Estimates for ideal, clean interfaces

Pnma Ir2Si(001)/P2_1/c SrNb2O6(010) junction / ML-estimated r²SCAN+rVV10 (remark: this method failed a lab check: work of separation) / separation work: 1.51 J/m2
P6/mmm SrPd5(10-10)/Fm-3m SnTe(100) junction / ML-estimated r²SCAN+rVV10 (remark: this method failed a lab check: work of separation) / separation work: 2.38 J/m2
Cmcm LaRh(010)/Pm-3n Nb3Pt(100) junction / ML-estimated r²SCAN+rVV10 / separation work: 2.9 J/m2
F-43m BAs(110) on C2/c Nb2O5(100) / ML-estimated r²SCAN+rVV10 / separation work: 1.31 J/m2